Surrogate-model predictions

Calculations on a film of Rh(111) on RbHoSe2(10-14) with ML-r2SCAN+rVV10 (remark: this method failed a lab check: work of separation) yield a W_sep of 1.55 J m-2. With ML-r2SCAN+rVV10, we obtain for a film of SrSn(010) on Gd2BiO2(101) a W_sep of 0.9 J m-2. With ML-r2SCAN+rVV10, we obtain for Pnma NiSi(001) on P42/mnm SnO2(110) (remark: this method failed a lab check: work of separation) a W_sep of 2.25 J m-2. With ML-r2SCAN+rVV10, we obtain for P-6m2 ZrTe(10-10) on P21/m Ir4Si5(001) a W_sep of 1.09 J m-2. Calculations on a film of Pd2Si(0001) on Pt2Si3(0001) with ML-r2SCAN+rVV10 yield a W_sep of 3.03 J m-2. With ML-r2SCAN+rVV10, we obtain for a film of SnTe(111) on CuBr(111)A a W_sep of 0.39 J m-2. With ML-r2SCAN+rVV10, we obtain for a film of Cs(100) on LaMg(100) a W_sep of 0.42 J m-2. Calculations on a film of Hf(10-10) on K2PtCl4(111) with ML-r2SCAN+rVV10 (remark: this method failed a lab check: work of separation) yield a W_sep of 2.63 J m-2.